| crystal | space group | theory | heat capacity per unit mass at constant volume and 298 K [J g⁻¹ K⁻¹] |
|---|---|---|---|
| Sr$_{3}$Ge$_{8}$TeO$_{19}$ | Cc | ML-r2SCAN | 0.449 |
| La$_{5}$Cu$_{2}$O$_{12}$ | C2 | ML-r²SCAN+U | 0.387 |
| MgZnSi$_{2}$As$_{4}$ | I$\bar{4}$ | ML-r²SCAN+rVV10 | 0.401 |
| BaZrWN$_{4}$ | P2$_{1}$/m | ML-r2SCAN | 0.281 |
| Co$_{2}$HfGe | Fm$\bar{3}$m | ML-r2SCAN | 0.253 |
| MgZn$_{4}$Te$_{5}$ | C2/c | ML-r2SCAN | 0.260 |
| Mg$_{5}$Ga$_{18}$Cu$_{6}$Si$_{4}$ | R3m | ML-r2SCAN | 0.412 |
| Sr2PbCu2CdO6 | P4/mmm | ML-r2SCAN | 0.359 |
| SiP2 | Pbam | ML-r²SCAN+rVV10 | 0.664 |
| K$_{2}$Mn$_{3}$Br$_{8}$ | C2/m | ML-r²SCAN+U+rVV10 | 0.360 |
| Ag$_{2}$Rh$_{2}$TiS$_{6}$ | P$\bar{3}$1m | ML-r2SCAN | 0.374 |
| Sc$_{4}$Sb$_{7}$Ge$_{6}$ | Im$\bar{3}$m | ML-r2SCAN | 0.280 |